Values estimated by a neural network (not calculations)

We ran ML-HSE06 on Sr2Lu2O5 (space group No. 11) and found that its low-frequency dielectric constant is 12.9.

When HfZn(CO3)(OH) (space group No. 31) is calculated with ML-r2SCAN, the low-frequency dielectric constant is 10.9.

When ErBO3 (space group No. 2) is calculated with ML-PBE0, the low-frequency dielectric constant is 11.1.

We ran ML-r2SCANh on Na3RbSn2O6 (space group No. 12) and found that its low-frequency dielectric constant is 9.3.

We ran ML-PBEsol on Li4NiWO6 (space group C2) and found that its low-frequency dielectric constant is 20.7.

When CsAlS3 (space group No. 14) is calculated with ML-r2SCAN and r2SCAN+rVV10, the low-frequency dielectric constant is 7.0.

When Li2NiSi3O8 (space group No. 212) is calculated with ML-r2SCAN+U and HSE06, the low-frequency dielectric constant is 8.1.

We ran ML-HSE06 on LaLuGaAlO6 (space group No. 88) and found that its low-frequency dielectric constant is 19.0.

When SrWF6 (space group No. 148) is calculated with ML-r2SCAN+U and HSE06, the low-frequency dielectric constant is 5.25.

We ran ML-r2SCAN and r2SCAN+rVV10 on KRbGdScTe4 (space group No. 1) and found that its low-frequency dielectric constant is 13.2.

We ran ML-r2SCAN on TmSbO4 (space group No. 15) and found that its low-frequency dielectric constant is 14.6.

When BaCa3Cu2O6 (space group No. 8) is calculated with ML-r2SCAN and HSE06, the low-frequency dielectric constant is 14.0.